About these data: all values are estimated by a machine-learned model of the named method and are neither calculated nor measured. Some random noise has been added.

Modelling the Mo_i–Ti_Ge complex in germanium with estimated DFT-HSE06, one finds that the pair binding energy for neutral defects (> 0 is attractive) is 1.68 eV.
Here the relaxed work of separation for the AgMg(110)/N-ended ε-Fe2N-structured Ta2N(11-21) interface after the addition of silicon at 3.9 atoms per nm² (remark: not checked against measurements) is given by estimated DFT-r2SCAN as 1.57 J/m².
Our estimated DFT-HSE06 estimate of the pairing energy (neutral defects, isolated defects minus complex) for Na replacing Ge adjacent to Co in an interstitial position in zinc blende Si0.5Ge0.5 (chemically ordered alloy) is about 2.9 eV.
Method: estimated DFT-HSE06; property: total binding energy (fully separated minus clustered, neutral charge states throughout); structure: a vacancy with one Sb and three Sn on neighbouring lattice sites in diamond cubic Si (Fd-3m); value: 4.1 eV.
Estimated DFT-HSE06 predicts the pairing energy (neutral pair from neutral constituents, positive if bound) for the phosphorus-silicon pair (P_Y–Si_Y) in C-type Y2O3 to be 1.5 eV.
In the case of substitutional aluminum at an interface site in the NbPt2 (relaxed from COD 1523673)/Si(110) stack (remark: an idealized interface), the bulk-to-interface segregation energy from estimated DFT-r2SCAN is -2.01 eV.
In the estimated DFT-HSE06 description of a single nitrogen atom replacing S in the first coordination shell of one lithium atom adsorbed on the sheet in 1L-WS2 (remark: all defects neutral), the binding energy is about 3.2 eV.
System: a V_P-N_P pair in indium phosphide (InP); functional: estimated DFT-HSE06; binding energy (positive if they attract) (between neutral defects): 0.7 eV.
Estimated DFT-HSE06 puts the pairing energy for neutral pair from neutral constituents (positive means attraction) for Br on O's site next to Cd on Sc's site in cubic Sc2O3 (Ia-3) at about 5.03 eV.
According to estimated DFT-r2SCAN, the segregation energy per dopant atom for silicon on the Ge sublattice at the junction of Li (bcc) and Ge(110) (remark: an idealized interface) equals about -0.28 eV.
In estimated DFT-r2SCAN, the work of adhesion (energy per area to part the interface into relaxed surfaces, leaving the impurity where the energy is lower) associated with Cd(0001) bonded to B-ended aluminium diboride-structured NbB2(0001) with 5.2e14 atoms/cm² of carbon in between (remark: not checked against measurements) is 0.00 J/m².
Entry for the defect in diamond-cubic germanium made by adding the Ta_i defect to a vacancy with three As on neighbouring lattice sites: estimated DFT-HSE06 interstitial trapping energy (energy before capture minus energy after, neutral charge states throughout) = about 2.2 eV.
With the estimated DFT-r2SCAN functional, the interface segregation energy (referenced to the dopant inside the semiconductor, negative if the best interface site attracts it) for interstitial carbon at the interface of Ge(001) with an overlayer of Pd5B2 (relaxed from COD 1525620) (remark: an idealized interface) works out to -2.09 eV.
Property: binding energy Eb for neutral defects (isolated defects minus complex); system: the scandium–scandium complex (Sc_Si–Sc_Si) in diamond cubic silicon (No. 227); estimated DFT-HSE06 value: 2.53 eV.
Within the estimated r²SCAN+rVV10 approximation, the interfacial work of separation for Tl(0001)/B-ended aluminium diboride-structured TaB2(0001) with oxygen at a dose of 5.4e14 cm^-2 between film and substrate (remark: this method has passed no lab check, and failed one on pairs that react) takes the value 1.3 J/m².
Estimated segregation energy per dopant atom for one nitrogen atom in place of a host Si atom in the interfacial region of ScSn2/Si(110) (remark: an idealized interface) (estimated DFT-r2SCAN): -2.2 eV.
